Rough figures, taken from calculations and perturbed at random.

With approximate DFT-r2SCAN, the interface segregation energy with respect to a bulk-like site in Si0.75Ge0.25 for S in place of Ge or Si at the interface of Si0.75Ge0.25 on Si(001) (1.69×10¹⁴ per cm²) (remark: the alloy is an ordered stand-in) is about -0.03 eV.
In the approximate DFT-r2SCAN description of the Si0.5Ge0.5/Si(110) heterostructure with an interfacial Ge or Si atom replaced by B (at a coverage of 1.19 × 10¹⁴ atoms cm⁻²) (remark: the alloy is an ordered stand-in), the substitutional impurity energy on the silicon site in the bulk region of Si0.5Ge0.5, referenced to the principal interface site is about -0.09 eV.
Applied to In0.1875Al0.8125As0.625Sb0.375/In0.5Al0.5As0.75Sb0.25 grown on InP(110), approximate HSE06 with spin–orbit coupling gives the conduction band offset of the second layer with respect to the first layer as about -0.27 eV.
As for an interstitial hydrogen atom complexed with a substitutional oxygen impurity at the phosphorus site (H(i)–O(P)) in zincblende gallium(III) phosphide (F-43m) (remark: at or just beyond a band edge in HSE06), the charge-state transition level (0/2-) referenced to the VBM with approximate DFT-HSE06 comes out at about 2.42 eV.
With the approximate DFT-r2SCAN functional, the energy with respect to the main interfacial site when replacing gallium in the first atomic layer of Al0.5Ga0.5As for Mg replacing Al or Ga at the interface of Al0.5Ga0.5As grown on GaAs(001) (at a coverage of 1.56 × 10¹⁴ atoms cm⁻²) works out to 0.0 eV.
